Q: What does ML-r2SCAN+rVV10 give for rhombohedral indium monoselenide (0001)/Cu2CdSnTe4(001) (remark: this method failed a lab check)?
A: The work of separation per unit area is 0.3 J/m².

Task: estimate the ML-r2SCAN+rVV10 result for protactinium nitride (100)/magnesium cyanamide (01-12) (remark: this method failed a lab check).
Answer: work of separation per unit area 0.9 J/m²

Q: What does ML-r2SCAN+rVV10 give for Nb3Pt(111)/lanthanum fluorosulfide (001) (remark: this method failed a lab check)?
A: The work of separation per unit area is 2.0 J/m².

Q: What does ML-r2SCAN+rVV10 give for AgLaOS(001)/SrCu2O2(100) (remark: this method failed a lab check)?
A: The work of separation per unit area is 1.4 J/m².